Estimates, from a fitted model

# ML-estimated band gap [eV]; ML-estimated formation enthalpy [eV/atom]; ML-estimated Debye temperature θ_D [K]; ML-estimated thermal conductivity [W m⁻¹ K⁻¹]; ML-estimated dielectric constant ε_∞
Al1.48Fe0.52O3, 2.9 -2.98 812 9.4 3.70
CrAg3Br0.75Cl0.25O4, 1.8 -0.94 192 0.78 5.3
Sm2FeAl4S10, 1.7 -1.58 332 1.22 5.7
Ba0.92Eu0.08S2, 1.9 -1.70 209 1.18 4.87
Gd0.83Sc0.17H3, 2.5 -0.60 429 3.74 7.3
Ag0.2Cs0.8KO, 2.1 -1.18 179 0.77 3.44
F2Te2Se, 1.7 -1.01 179 0.99 7.1
Li6Be8O11, 7.6 -2.71 916 9.8 2.68
V0.7Er0.3Cl2, 2.9 -1.92 207 1.96 3.38
Ba2MgMoO1.5Se4.5, 1.2 -1.73 201 0.92 6.5
K3I3(BO6)2, 4.1 -1.39 263 0.96 3.03
KSr3AsSe2S4, 2.3 -1.57 226 0.74 4.76
Cs2Sc2Fe2Ge2O11, 2.6 -2.42 410 2.75 3.61
NdFe0.3Cr0.7O3, 2.1 -3.04 497 3.57 5.1
Zn0.24Mn0.76Ga2Se4, 2.5 -0.79 237 2.24 6.5
RbYSiO4, 6.7 -3.32 441 2.15 2.95
Zn0.1Ba0.9Se, 3.1 -2.19 199 1.48 4.98
Pd0.94Pt0.06S, 0.9 -0.39 271 7.2 15.7
Cs0.1K1.9PtBr6, 1.8 -1.16 128 0.65 3.88
CdFe2S0.8Se2.2 (Pnma), 1.0 -0.50 210 2.01 7.7
ZnGaAsS, 2.1 -0.69 333 8.9 7.6
Sr2Cd(ClO)2, 3.7 -2.58 295 1.90 3.51
Rb2TiI6, 1.0 -1.26 109 0.451 4.79
Ba4Tb4HgSe11, 2.1 -2.03 200 0.65 6.2